GdTiSbO<sub>6</sub> (0001) (P312) | ML-r2SCAN meta-GGA | surface energy σ: 1.24 J/m2
Sc<sub>3</sub>HfInAlSi<sub>4</sub> (10-1) (Pm) | ML-r2SCAN meta-GGA | surface energy σ: 1.17 J/m2
Ba3Hg9Ir4Br12 (R-3m), (10-14) surface | ML-r2SCAN meta-GGA | surface energy σ: 0.28 J/m2
Ca(OH)2 (Pnma), (201) surface | ML-r²SCAN+rVV10 | surface energy σ: 0.56 J/m2